Predictions of a model fitted to DFT for materials that may not exist (not calculations):

Crystal & Space group & System & Theory & Remark & E(1+/0) - E$_{VBM}$ [eV] \\
\hline
La$_{2}$W$_{2}$O$_{9}$ & #2 & $\mathrm{H_{i}}$ & ML-r2SCAN with HSE06 band edges & further charges may be stable & 3.69 \\
CuInZrSe$_{3}$ & #63 & $\mathrm{Mn_{In}}$ & ML-hybrid DFT (HSE06) & further charges may be stable & 0.42 \\
ordered Ba$_{0.25}$Sr$_{0.75}$O & #65 & $\mathrm{F_{O}}$ & ML-hybrid DFT (HSE06) & further charges may be stable & 4.20 \\
KNaS & #62 & $\mathrm{P_{S}}$ & ML-hybrid DFT (HSE06) & further charges may be stable & 0.74 \\
Ge$_{3}$N$_{4}$ (germanium nitride) & #227 & $\mathrm{P_{Ge}}$ & ML-r2SCAN with HSE06 band edges & further charges may be stable & 3.42 \\
Sr2YCoO5 & P-1 & interstitial H & ML-r2SCAN with HSE06 band edges & further charges may be stable & 2.22 \\
ordered CdTe$_{0.5}$Se$_{0.5}$ & #122 & $\mathrm{Y_{Cd}}$ & ML-r2SCAN+rVV10 with HSE06 band edges & further charges may be stable & 1.46 \\
SrIn$_{2}$As$_{2}$ & #194 & $\mathrm{Sn_{In}}$ & ML-hybrid DFT (HSE06) & further charges may be stable & 0.47 \\
La$_{3}$BeAlS$_{7}$ & #173 & $\mathrm{Si_{Al}}$ & ML-hybrid DFT (HSE06) & further charges may be stable & 2.61 \\
MgV$_{2}$Se$_{3}$ & #194 & $\mathrm{Mg_{i}}$ & ML-r2SCAN+rVV10 with HSE06 band edges & further charges may be stable & 2.14 \\
MgSiN$_{2}$ (magnesium silicon nitride) & #119 & $\mathrm{v_{N}}$ & ML-hybrid DFT (HSE06) & further charges may be stable & 3.48 \\
BaSrAu4O8 & I-4 & Br on O's site & ML-r2SCAN with HSE06 band edges & further charges may be stable & 2.25 \\
Zn5SeS4 & I-4m2 & interstitial Se & ML-r2SCAN with HSE06 band edges & further charges may be stable & 0.70 \\
SiS$_{2}$ (silicon disulfide) & #14 & $\mathrm{As_{Si}}$ & ML-r2SCAN+rVV10 with HSE06 band edges & further charges may be stable & 1.75 \\
GaAs (gallium arsenide) & #216 & $\mathrm{v_{As}}$ & ML-r2SCAN+rVV10 with HSE06 band edges & further charges may be stable & 0.78 \\
RbBS$_{3}$ & #14 & $\mathrm{Br_{S}}$ & ML-r2SCAN with HSE06 band edges & further charges may be stable & 1.31 \\
C$_{12}$H$_{9}$BrN$_{2}$O$_{2}$S & #2 & $\mathrm{v_{O}}$ & ML-r2SCAN with HSE06 band edges & further charges may be stable & 0.21 \\
TlErS2 & R-3m & Er on Tl's site & ML-r2SCAN with HSE06 band edges & further charges may be stable; 4f levels left out & 1.85 \\
ordered Ge$_{0.5}$Sn$_{0.5}$O$_{2}$ & #216 & $\mathrm{Sn_{i}}$ & ML-hybrid DFT (HSE06) & further charges may be stable & 3.95 \\
CsAgO & No. 139 & erbium incorporated on the silver sublattice & ML-r2SCAN+rVV10 with HSE06 band edges & further charges may be stable; 4f levels left out & 2.30 \\
MgFeSe$_{2}$ & #115 & $\mathrm{Se_{Fe}}$ & ML-hybrid DFT (HSE06) & further charges may be stable & 0.55 \\
Au$_{2}$O(SO$_{3}$)$_{2}$ & #32 & $\mathrm{Au_{i}}$ & ML-r2SCAN+rVV10 with HSE06 band edges & further charges may be stable & 2.09 \\
Ca2TiO4 & Pnma & Nb on Ti's site & ML-hybrid DFT (HSE06) & further charges may be stable & 4.73 \\
ZnInAsTe & #160 & $\mathrm{Al_{Zn}}$ & ML-r2SCAN+rVV10 with HSE06 band edges & further charges may be stable & 1.03 \\
Sr$_{2}$MgAs$_{2}$ & #36 & $\mathrm{O_{As}}$ & ML-hybrid DFT (HSE06) & further charges may be stable & 1.46 \\
Cu2CdGeTe2Se2 & C2 & In on Cd's site & ML-hybrid DFT (HSE06) & further charges may be stable & 0.77 \\
TlLuTe$_{2}$ & #166 & $\mathrm{Ge_{Tl}}$ & ML-hybrid DFT (HSE06) & further charges may be stable & 0.31 \\
AgBO$_{2}$ (silver metaborate) & #9 & $\mathrm{Ge_{B}}$ & ML-DD-RSH-CAM & further charges may be stable & 1.73 \\
In2GeSe & I-42d & N on Ge's site & ML-hybrid DFT (HSE06) & further charges may be stable & 0.45 \\
Ba$_{4}$Sn$_{3}$O$_{10}$ & #139 & $\mathrm{H_{i}}$ & ML-DD-RSH-CAM & further charges may be stable & 4.36 \\
CdGeN$_{2}$ (cadmium germanium nitride) & #122 & $\mathrm{C_{N}}$ & ML-r2SCAN with HSE06 band edges & further charges may be stable & 0.51 \\